Estimated by a model fitted to DFT

| compound | case | functional | association energy for (F_C-La_Si)⁰ formed from F_C¹⁺ + La_Si¹⁻ (energy released on pairing) [eV] |
|---|---|---|---|
| 4H-SiC | F-on-C substitution adjacent to a La-on-Si substitution (F_C–La_Si) | ML-HSE06 | 2.69 |